Estimated by a model fitted to DFT

Task: estimate the ML-predicted HSE result for Sc incorporated on the Hf sublattice paired with N incorporated on the O sublattice in baddeleyite-type hafnium dioxide.
Answer: complex binding energy (positive = bound) for (N_O-Sc_Hf) (q = -2) formed from N_O (q = -1) + Sc_Hf (q = -1) -0.4 eV

Q: What does ML-estimated r²SCAN give for interstitial W (W_i) diffusion in rutile titanium(IV) oxide (+3 charge state)?
A: The migration barrier is 1.89 eV.

Q: What does ML-estimated HSE give for Na at an interstitial site paired with Na incorporated on the In sublattice in monoclinic indium gallium zinc oxide (space group P2/m) (alloy in an ordered configuration)?
A: The complex binding energy (positive = bound) for (Na_In-Na_i) (q = +1) formed from Na_In (q = 0) + Na_i (q = +1) is 0.5 eV.

Q: What does ML-HSE give for Cd on Zr's site next to W on Zr's site in monoclinic ZrO2 (space group P21/c) (remark: shallow levels aren't counted)?
A: The (2+/+) level relative to the valence band maximum is 0.74 eV.